Values estimated by a neural network for known or invented materials

When W(110) on TiSi(210) (FeB structure) is calculated with ML-r2SCAN+rVV10 (remark: this method failed a lab check), the work of separation W$_{sep}$ is 4.4 J/m^2.